Crystal, Space group, Case, Theory, Formation energy E_f [eV]
CeRhSn2, No. 63, "neutral V_Rh center, in the rhodium-rich limit", ML-r2SCAN meta-GGA, 1.9
Mn4CoRuRh2, P3m1, "neutral Ru vacancy, Ru-rich", ML-r2SCAN meta-GGA, 1.5
SrPdSbO6, No. 149, "neutral V_O center, in the oxygen-rich limit", ML-r2SCAN meta-GGA, 0.7
La4O4ICl3, No. 99, "neutral V_I center, in the iodine-rich limit", ML-r²SCAN+rVV10, 4.2
W3O8, No. 55, "neutral V_O center, in the oxygen-rich limit", ML-r²SCAN+U, 5.0
PbCuO3, No. 11, "neutral V_Pb center, in the lead-rich limit", ML-r²SCAN+U, 5.7
Hf3In2C2, P-3m1, "neutral Hf vacancy, Hf-rich", ML-r2SCAN meta-GGA, 4.7
C10H12Cl2CaN4O2, No. 2, "neutral V_Cl center, in the chlorine-rich limit", ML-r²SCAN+rVV10, 3.9
YMn4Si5O15, P-1, "neutral O vacancy, O-rich", ML-r²SCAN+U, 5.6
Co8O2(AsO6)(AsO4)2, No. 12, "neutral V_As center, in the arsenic-rich limit", ML-r2SCAN meta-GGA, 5.9
BaGa2O4, No. 33, "neutral V_Ba center, in the barium-rich limit", ML-r2SCAN meta-GGA, 10.4
Ni2ZnIn2S5, No. 8, "neutral V_In center, in the indium-rich limit", ML-r2SCAN meta-GGA, 1.6
Lu2S3, No. 166, "neutral V_Lu center, in the lutetium-rich limit", ML-r2SCAN meta-GGA, 9.0
Sr4Fe2O9, P321, "neutral O vacancy, O-rich", ML-r2SCAN meta-GGA, 1.1
Sc3Hf2N, No. 166, "neutral V_N center, in the nitrogen-rich limit", ML-r2SCAN meta-GGA, 4.4
PbBiTaO5, No. 2, "neutral V_O center, in the oxygen-rich limit", ML-r2SCAN meta-GGA, 3.9